According to ML-r2SCAN meta-GGA, Mg5Zn6 [Cmmm] has an estimated band gap of 0.00 eV.

At the ML-r2SCAN meta-GGA level, Nb2FeSc3 [P6_3/mmc] shows an estimated band gap of 0.00 eV.

At the ML-r2SCAN meta-GGA level, AcMg2Cd4 [I4/mmm] shows an estimated band gap of 0.00 eV.

According to ML-r2SCAN meta-GGA, Cs2CaHf2O6 [I4/mmm] has an estimated band gap of 3.82 eV.

According to ML-r2SCAN meta-GGA, Ba4Sb2O9 [P1] has an estimated band gap of 3.35 eV.

According to ML-rev-vdW-DF2, Si2B2O7 [Pmn21] has an estimated band gap of 6.14 eV.

According to ML-r2SCAN+U+rVV10, Co2SbAsO6 [R3c] has an estimated band gap of 2.89 eV.

According to ML-r2SCAN meta-GGA, Mn7Al4HgP7Au7 [Pnma] has an estimated band gap of 0.00 eV.

According to ML-r2SCAN meta-GGA, CaCO3 [R-3c] has an estimated band gap of 5.78 eV.

At the ML-r2SCAN meta-GGA level, Ba3ScRhBi4 [P-4m2] shows an estimated band gap of 0.00 eV.

According to ML-r2SCAN+rVV10, La5S2O10Cl [C2/m] has an estimated band gap of 3.28 eV.

According to ML-r2SCAN+rVV10, Ba2AsO3N [Pnma] has an estimated band gap of 3.78 eV.

At the ML-r2SCAN meta-GGA level, Ta14Nb7Ge3 [F222] shows an estimated band gap of 0.00 eV.

According to ML-r2SCAN meta-GGA, eta-carbide-type Zr4Rh2O has an estimated band gap of 0.00 eV.

At the ML-r2SCAN+rVV10 level, AlHf2Te2 [I4/mmm] shows an estimated band gap of 0.00 eV.

At the ML-r2SCAN meta-GGA level, Y5Th5Al4As2 [Pmm2] shows an estimated band gap of 0.00 eV.